Machine-learning estimates, not calculations

formula; symmetry; system; functional; remark; result
α-quartz SiO2; P3221; Y on Si's site next to a vacancy of O; ML-predicted HSE06; -; Eb (EF = Ev + Eg/2, energy released on pairing) 2.03 eV
θ-alumina; C2/m; Mo diffusing interstitially, q=0; ML-predicted HSE06; -; migration barrier 0.56 eV
Si2N2O; Cmc21; P on O's site next to Y on Si's site; ML-HSE06; -; Eb (P_O (q = 0) + Y_Si (q = -1) → (P_O–Y_Si) (q = -1), energy released on pairing) 0.3 eV
wurtzite gallium nitride; P6₃mc; F-Mn pair (Fᵢ–Mnᵢ); ML-estimated HSE06; -; Eb (Fᵢ (q = -1) + Mnᵢ (q = 0) → (Fᵢ–Mnᵢ) (q = -1), energy released on pairing) 0.48 eV
cubic yttrium oxide; Ia3̄; S-Si pair (SO–SiY); ML-estimated HSE06; -; Eb (S_O (q = 0) + Si_Y (q = -1) → (S_O–Si_Y) (q = -1), energy released on pairing) 1.24 eV
rutile tin dioxide; P4₂/mnm; Ti-vacancy pair (TiSn–VSn); ML-predicted HSE06; -; Eb (Ti_Sn (q = 0) + Va_Sn (q = -3) → (Ti_Sn–Va_Sn) (q = -3), energy released on pairing) 1.1 eV
tetragonal zirconia; P4₂/nmc; Zr-vacancy-assisted migration of Zr-site C, q=-4; estimated r²SCAN; -; migration barrier 2.46 eV
monoclinic HfO2; P21/c; Li on Hf's site next to Zr on Hf's site; estimated HSE06; shallow levels aren't counted; (-1/-3) thermodynamic transition level above the valence band edge 1.73 eV
diamond cubic Si; Fd-3m; vacancy of Si next to interstitial Cu; ML-estimated HSE06; shallow levels aren't counted; (+1/0) thermodynamic transition level above the valence band edge 0.23 eV
HfSiO4; I41/amd; Cl on O's site next to a vacancy of Hf; ML-HSE06; shallow levels aren't counted; (+1/-1) thermodynamic transition level above the valence band edge 1.39 eV
zincblende boron arsenide; F4̄3m; Hf diffusing interstitially, q=+1; ML-estimated r²SCAN; -; migration barrier 2.94 eV
monoclinic IGZO; P2/m; B-Zn pair (BIn–ZnGa), atomically ordered alloy; surrogate HSE06; -; Eb (B_In (q = +1) + Zn_Ga (q = 0) → (B_In–Zn_Ga) (q = +1), energy released on pairing) 0.45 eV
zincblende aluminum arsenide; F4̄3m; P-S pair (PAl–SAs); ML-HSE06; -; Eb (P_Al (q = 0) + S_As (q = +1) → (P_Al–S_As) (q = +1), energy released on pairing) 0.88 eV
w-aluminum nitride; -; Mn-Nb pair (MnAl–NbAl); surrogate HSE06; shallow levels aren't counted; (0/-1) thermodynamic transition level above the valence band edge 4.44 eV
ceria (CeO2); Fm-3m; La on Ce's site next to P on Ce's site; estimated HSE06; shallow levels aren't counted; (+2/+1) thermodynamic transition level above the valence band edge 0.54 eV
fluorite calcium fluoride; -; N-S pair (NF–SF); ML-HSE06; -; Eb (neutral pair from neutral constituents, energy released on pairing) 3.19 eV
zincite (zinc oxide); -; Cl-Zn pair (Clᵢ–Znᵢ); ML-estimated HSE06; -; Eb (Clᵢ (q = +1) + Znᵢ (q = +2) + 2 e⁻ → (Clᵢ–Znᵢ) (q = +1), energy released on pairing) -0.12 eV
wurtzite beryllium oxide; P6₃mc; Cl-I pair (ClO–IO); surrogate HSE06; -; Eb (EF = Ev + Eg/2, energy released on pairing) -0.24 eV
cubic gallium antimonide; -; Sn-Cu pair (Sn_Ga–Cuᵢ); ML-HSE06; shallow levels aren't counted; (+2/0) thermodynamic transition level above the valence band edge 0.65 eV
monoclinic gallium oxide; -; Co-O pair (Coᵢ–Oᵢ); estimated HSE06; shallow levels aren't counted; (+2/+1) thermodynamic transition level below the conduction band edge 1.98 eV
2H-tungsten diselenide; -; Ba-Re pair (BaW–ReW); ML-estimated HSE06; -; Eb (p-type limit, EF = Ev, energy released on pairing) 0.27 eV
β-silicon nitride; P6₃/m; Cd-In pair (CdSi–InSi); estimated HSE06; shallow levels aren't counted; (0/-1) thermodynamic transition level above the valence band edge 0.63 eV
3C-silicon carbide; -; Ag-Au pair (AgC–AuSi); surrogate HSE06; -; Eb (Ag_C (q = 0) + Au_Si (q = -1) → (Ag_C–Au_Si) (q = -1), energy released on pairing) 2.38 eV
diamond-cubic germanium; Fd3̄m; Zn-Cl pair (Zn_Ge–Clᵢ); ML-estimated HSE06; -; Eb (Zn_Ge (q = -2) + Clᵢ (q = +1) → (Zn_Ge–Clᵢ) (q = -1), energy released on pairing) 1.03 eV
bixbyite In2O3; Ia-3; S on O's site next to interstitial Na; estimated HSE06; -; Eb (S_O (q = 0) + Naᵢ (q = +1) → (S_O–Naᵢ) (q = +1), energy released on pairing) 0.06 eV
monoclinic HZO; Pc; F-Na pair (FO–NaHf), atomically ordered alloy; ML-HSE06; -; Eb (F_O (q = +1) + Na_Hf (q = 0) → (F_O–Na_Hf) (q = +1), energy released on pairing) 0.7 eV
c-boron nitride; -; Ge-Si pair (GeB–SiB); estimated HSE06; shallow levels aren't counted; (+2/0) thermodynamic transition level below the conduction band edge 1.29 eV
cubic cuprous oxide; Pn3̄m; P-H pair (P_O–Hᵢ); ML-HSE06; -; Eb (P_O (q = -1) + Hᵢ (q = +1) → (P_O–Hᵢ) (q = 0), energy released on pairing) 1.37 eV
zircon-type ZrSiO₄; -; Ca-Nb pair (CaZr–NbSi); surrogate HSE06; -; Eb (Ca_Zr (q = -2) + Nb_Si (q = +1) → (Ca_Zr–Nb_Si) (q = -1), energy released on pairing) 0.88 eV
rhombohedral LaAlO3; R-3c; Ga on Al's site next to In on La's site; estimated HSE06; -; Eb (Ga_Al (q = +1) + In_La (q = +1) → (Ga_Al–In_La) (q = +2), energy released on pairing) 0.13 eV
zincblende zinc telluride; -; Cl-Zr pair (ClTe–ZrZn); surrogate HSE06; shallow levels aren't counted; (+1/-1) thermodynamic transition level above the valence band edge 1.74 eV
Co; P63/mmc; Cr migration by the vacancy mechanism, hcp, on Co's site, paired with a vacancy of Co; estimated r²SCAN; -; migration barrier 0.76 eV